Estimates, from a fitted model

Columns: ML-estimated v_T [km·s⁻¹]; ML-estimated Debye characteristic temperature [K]
Cu2Ga0.08Ge0.92Se3, 2.02 240
La0.9Ce0.1, 1.47 136
K2NiSb2, 1.65 177
NbTlSe2, 1.70 161
Ge0.8613Si0.0087Mn0.05Sb0.08Te, 1.82 200
Sm0.04Nd0.96, 1.61 161
Ga3AuCl12, 1.37 145
RbTbSi, 1.99 198
NSi4, 4.94 580
Ti0.9Hf0.1, 2.83 342
NdNi0.85Rh0.15Sb, 2.31 267
TbV2, 1.80 198